Estimates, from a fitted model

Columns: ML-estimated melting point T_m [kelvin]; ML-estimated heat conductivity [W/(cm K)]
La₂V₃: 1200 0.040
Sn2HfS4: 1174 0.010
Ca₂InH₂Br₅: 624 0.010
Zr5F: 1751 0.080
RbAu₂: 1082 0.34
Rb8TiO6: 1013 0.009
Cs₂SI₆: 738 0.0052
Ce₂N₄SrZn: 1800 0.047
B₁₂Sn: 1898 0.35
AgSb(PSe3)2: 775 0.012
cubic Cs₁.₇In₀.₃ (Im3̄m): 356 0.050
Fm-3m LuIn: 1556 0.28
Rb₃CeBr₆: 942 0.0065
Tm26Re8Sn9: 1780 0.014
TlLaSe₂: 1462 0.011
SbIr: 1806 0.28